Properties predicted by machine learning for real and hypothetical materials

| formula | symmetry | system | functional | remark | result |
|---|---|---|---|---|---|
| junction between Pb₀.₅Ba₀.₅SnO₃ and YScO₃ on SrTiO₃(001) | - | - | an ML model of a dielectric-dependent hybrid+SOC | this method failed a lab check | band offset CBM(YScO₃) − CBM(Ba₀.₅Pb₀.₅SnO₃) 3.47 eV |
| junction between Cd₀.₆₂₅Zn₀.₃₇₅Se and Al₀.₄₃₇₅In₀.₅₆₂₅As on Hg₀.₆₈₇₅Mg₀.₃₁₂₅Se(001) | - | - | ML-HSE06+SOC | this method failed a lab check | band offset CBM(In₀.₅₆₂₅Al₀.₄₃₇₅As) − CBM(Zn₀.₃₇₅Cd₀.₆₂₅Se) 0.19 eV |
| junction between Ge and Al₀.₆₂₅In₀.₃₇₅P on GaAs(001) | - | - | ML-HSE06+SOC | this method failed a lab check | band offset CBM(In₀.₃₇₅Al₀.₆₂₅P) − CBM(Ge) -0.01 eV |
| BaC₇O₂₄V₄ | P-1, #2 | - | ML-HSE06 hybrid DFT | - | predicted Eg 2.47 eV |
| Ba₂RuTe₁₂WY₄ | P2₁/m, #11 | - | ML-r2SCAN meta-GGA | - | intraband plasma frequency 1.16 eV |
| (001) Cu₃Ti₄V surface | I4/mmm, #139 | - | ML-RPBE | - | oxygen adsorption energy calculated with the RPBE functional -2.74 eV |
| Si channel with an a-Ga₀.₈Hf₀.₂O₁.₆ dielectric | - | - | ML-r²SCAN with hybrid band edges | a learned potential made the glass; this method failed a lab check | electron tunneling barrier -0.08 eV |
| (111) In₂MnPd₅ surface | Fmmm, #69 | - | ML-r2SCAN meta-GGA | - | work function Φ 4.33 eV |
| CFeTe (2L) | - | - | ML-r²SCAN+rVV10 | this method failed a lab check | reversible work of separation per unit interface area 0.347 J/m² |
| As₄HfNi₃PdTi₂ | Pm, #6 | - | ML-HSE06 hybrid DFT | - | predicted Eg 0.00 eV |
| BaBiO₆RbTe | F-43m, #216 | - | ML-r2SCAN meta-GGA | - | bulk modulus K 125 GPa |
| (10-12) AlO₉V₃ surface | P6₃/m, #176 | - | an ML model of the study of adsorption in HSE06 (starting from r²SCAN's structures) | - | adsorption energy E_ads of H at the HSE06 level -0.99 eV |
| β-Mg₂V₂O₇(010)/cubic CdTe(100) heterojunction | - | - | ML-r²SCAN+rVV10 with HSE06 band edges | - | band offset VBM(Mg₂V₂O₇) − VBM(CdTe) -3.65 eV |
| BeGe₂Ni₄Si | P2₁, #4 | - | ML-DFT (PBEsol) | - | bulk modulus K 177 GPa |
| Cu₂NiO₄Si | P2/m, #10 | - | ML-HSE06 hybrid DFT | - | predicted Eg 2.92 eV |
| TiO₂-Y₂O₃ glass (molar ratio 94.2:5.8) | - | - | ML-r²SCAN+rVV10 | a learned potential made the glass | mass density (ρ) 4.11 g/cm³ |
| Pm-3m NbRh3(111) on R-3m LiPb(01-12) | - | - | ML-r²SCAN+rVV10 | this method failed a lab check | work of separation (WoS) 2.56 J/m² |
| Ti-terminated Mn5Si3-type Ti₅Si₃(10−11) with a Co(0001) overlayer | - | - | ML-r²SCAN+rVV10 | this method failed a lab check | interfacial cleavage energy 3.94 J/m² |
| cubic SrTiO₃(100)/β′-TaRu(101) | - | - | ML-r²SCAN+rVV10 | this method failed a lab check | work of separation (WoS) 2.84 J/m² |
| non-crystalline Ni₆₀B₂₅Zr₁₅ | - | - | ML-r2SCAN meta-GGA | a learned potential made the glass; the modulus is about 15% above a fully relaxed glass's | Young modulus 148 GPa |
| junction between AgTaO₃ and SrZrO₃ on SrTiO₃(001) | - | - | an ML model of a dielectric-dependent hybrid+SOC | this method failed a lab check | band offset CBM(SrZrO₃) − CBM(AgTaO₃) 1.63 eV |
| IrBiSe3 | Pnma | - | ML-r²SCAN+rVV10 | without LO-TO splitting | maximum zone-center phonon frequency (no LO-TO splitting) 230 cm^-1 |
| Cd3BiP3 | Pmn21 | temperature: 300 | ML-r2SCAN meta-GGA | - | average LTC at room temperature excluding isotope scattering, from r2SCAN Boltzmann transport calculations 2.15 W m⁻¹ K⁻¹ |
| amorphous Sb22Ag10Se68 | - | - | ML-r²SCAN with HSE06's shift | a learned potential made the glass; this method failed a lab check | predicted band gap energy by the Tauc method 1.00 eV |
| amorphous Sm1O0.33N0.78 on 4H-SiC | - | - | ML-r²SCAN with hybrid band edges | a learned potential made the glass; this method failed a lab check; 4f levels left out | electron tunneling barrier -0.84 eV |
| Tb3Si2O6Cl5 | C2/m | - | ML-r2SCAN meta-GGA | - | ε_inf 3.04 |
| AlInP₂S₈ | P222, #16 | - | ML-HSE06 hybrid DFT | - | predicted Eg 3.60 eV |
| Ca₂O₄Ti | Pnma, #62 | samarium atom occupying a calcium lattice site | ML-r²SCAN with HSE06 band edges | further charges may be stable; 4f levels left out | charge-state transition level (+1/0) referenced to the VBM 4.73 eV |
| CaNd2Y3Tl2O12 | Pm | - | ML-r²SCAN+U | - | heat of formation -2.93 eV per atom |
| rock-salt LiF(100)/perovskite LaRhO₃(001) heterojunction | - | - | ML-r²SCAN+rVV10 with HSE06 band edges | - | band offset VBM(LiF) − VBM(LaRhO₃) -4.24 eV |
| Fe₂HRh₂ | Cmce, #64 | - | ML-r2SCAN meta-GGA | - | intraband plasma frequency 4.08 eV |
| In₂O₃-GeO₂-SnO₂-ZnO glass (molar ratio 33.3:37.3:16:13.3) | - | - | ML-r2SCAN meta-GGA | a learned potential made the glass | static dielectric constant 13.6 |